Crystal, Symmetry, System, Functional, Remark, Result
Lu3Ga2B3O12, Ia-3d, -, ML-DFT-r2SCAN, -, modulus of rigidity 111 GPa
CNSeOF5, Pnma, -, ML-DFT-r2SCAN, -, r2SCAN electronic dielectric constant 2.21
Cr8Sc, I4/mmm, (210) slab, ML-DFT-r2SCAN, -, E_vac − EF 3.72 eV
PbBe2(PO4)2, P21/c, -, ML-DFT-r2SCAN, -, predicted band-gap energy 5.21 eV
Bi3O3(AsO4), R3m, -, ML-DFT-r2SCAN, -, hole eff. mass 2.98 mₑ
Ba3Ca(CN2)N2, Pnma, -, ML-DFT-r2SCAN, -, predicted band-gap energy 1.72 eV
BeAl4FeO8, P-1, -, ML-DFT-r2SCAN, -, compression modulus 224 GPa
ZrTi3O8, C2, at 300 K, ML-DFT-r2SCAN, -, lattice thermal conductivity κl in the absence of isotopic disorder 3.11 W/m-K
Sn4RuGe8, P-1, -, ML-DFT-r2SCAN, -, modulus of rigidity 41.6 GPa
"β-Al1.5In0.25Ga0.25O3/β-AlGaO3 heterojunction, pseudomorphic on β-In0.5Ga1.5O3(001)", -, -, an ML model of a dielectric-dependent hybrid + SOC, this method failed a lab check, band offset CBM(β-AlGaO3) − CBM(β-Al1.5In0.25Ga0.25O3) -0.05 eV
Dy2SiO5, C2/c, -, ML-r²SCAN and HSE06, -, static dielectric constant ε0 10.8
LaIn3Hg3Se9, P-1, -, ML-HSEsol, without LO-TO splitting, highest phonon wavenumber at q = 0 (without LO–TO splitting) 237 cm^-1
Mo3Sc on amorphous SiO2, -, -, ML-DFT-r2SCAN, a learned potential made the glass, unrelaxed Wad 2.73 J/m^2
BaRhIrB2, I-4m2, -, ML-DFT-r2SCAN, -, plasma frequency ωp 2.47 eV
TiNiAs, Pnma, -, ML-DFT-r2SCAN, -, resistivity ρ at 300 K 95 micro-ohm cm
interface between Rh2Sb and InGaAs2 (001), -, -, ML-r²SCAN with HSE06 band edges, this method failed a lab check, Schottky barrier to the conduction band 0.03 eV